Approximate values: calculated results with some random noise added.

System: a Mg substitutional on Hf complexed with a C substitutional on O in monoclinic HfO2; functional: approximate HSE06 hybrid DFT; complex binding energy for neutral defects (> 0 is attractive): about 5.28 eV.
We report the approximate HSE06 hybrid DFT complex binding energy for neutral defects (> 0 is attractive) for a Ta substitutional on Hf complexed with a Mg substitutional on Hf in ordered Hf0.5Zr0.5O2 (No. 7, an ordered alloy) (remark: the host may rearrange around Mg_Hf(0)) as about 3.83 eV.
The table lists the approximate HSE06 hybrid DFT complex binding energy for neutral defects (> 0 is attractive) for a substitutional Zn impurity complexed with a substitutional Sn impurity in diamond cubic Si as about 0.76 eV.
When a H interstitial complexed with an Al substitutional on Ti in rutile TiO2 (remark: sensitive to the host's soft mode) is treated with approximate HSE06 hybrid DFT, the complex binding energy for neutral defects (> 0 is attractive) is 3.4 eV.
For reference, the approximate HSE06 hybrid DFT complex binding energy for neutral defects (> 0 is attractive) for a native O interstitial complexed with a F substitutional on O in HfO2 (No. 29) (remark: the host may rearrange around F_O–O_i(0)) is about 3.9 eV.
As for N on O's site next to Sn on In's site in bixbyite In2O3 (Ia-3), the complex binding energy for neutral defects (> 0 is attractive) with approximate HSE06 hybrid DFT comes out at about 1.99 eV.
The short answer is that the approximate HSE06 hybrid DFT complex binding energy for neutral defects (> 0 is attractive) for a Zr substitutional on Hf complexed with an Y substitutional on Hf in o-HfO2 (No. 29) is 0.00 eV.
The approximate HSE06 hybrid DFT value of the complex binding energy for neutral defects (> 0 is attractive) for a P substitutional on Ge complexed with a N substitutional on O in quartz-type GeO2 is about 3.43 eV.
For a La monovacancy complexed with a Si substitutional on La in A-type La2O3 (remark: the host may rearrange around Si_La–v_La(0); Si_La–v_La can rearrange into a lower defect; the host may rearrange around v_La(0)), the complex binding energy for neutral defects (> 0 is attractive) expected from approximate HSE06 hybrid DFT is 4.04 eV.
For reference, the approximate HSE06 hybrid DFT complex binding energy for neutral defects (> 0 is attractive) for Cl on Te's site next to interstitial H in zinc-blende CdTe (F-43m) is about 1.34 eV.
With the approximate HSE06 hybrid DFT functional, the complex binding energy for neutral defects (> 0 is attractive) for a Zr monovacancy complexed with an O monovacancy in zircon-type ZrSiO4 (remark: the host may rearrange around v_Zr(0)) works out to about 6.47 eV.
Here the complex binding energy for neutral defects (> 0 is attractive) for a P substitutional on Si complexed with an Al substitutional on Si in zircon (ZrSiO4) is given by approximate HSE06 hybrid DFT as 5.99 eV.
For the complex binding energy for neutral defects (> 0 is attractive) for a W substitutional on Hf complexed with a Mg substitutional on Hf in monoclinic HfO2 (No. 14), the approximate HSE06 hybrid DFT value is 5.14 eV.
Within approximate HSE06 hybrid DFT, the complex binding energy for neutral defects (> 0 is attractive) for a native N interstitial complexed with a S substitutional on N in w-AlN comes to about 3.5 eV.
